Estimates, from a fitted model

ML-estimated thermal conductivity [W/(cm K)]
KBa3Br7: 0.0065
Sc0.08Al0.92N: 0.137
Mg3Ga2As4: 0.0276
AsCuHf: 0.081
SrTi5Ni2O13: 0.0219
ZrBiNi: 0.122
LiY0.96Er0.04F4 (I41/a): 0.053
Mn3As2Te6: 0.0141
Sm0.15Pr1.85O3: 0.0202
Ag3CdP7: 0.0142
Sr1.6La0.4RhO4: 0.0150
NdSiS3: 0.0105
Gd2.9Pb0.1Fe5O12: 0.0412
Cs2Zn3O4: 0.0179
Nd2O5: 0.0237
ZnFe2Se4: 0.0358
Ce2Ba2S5: 0.0114
K8SiO6: 0.0134
Cs3Bi2I6Br3: 0.00201
Cs2Ca2Mo3O12: 0.0149
Rb2BH5: 0.0138
GeCoMo (F-43m): 0.105
Sr2AgAs: 0.0122
SmRbTa4Cd4O16: 0.0130
Rb2TaH7: 0.0180
NaCaF3: 0.0366
C3F9Tl: 0.0104
Hg0.9Cd0.1Te: 0.0093
LiTe: 0.0228
CeGeSbSe2: 0.0100
TmZnSb: 0.155
Cs4CuCl6: 0.0059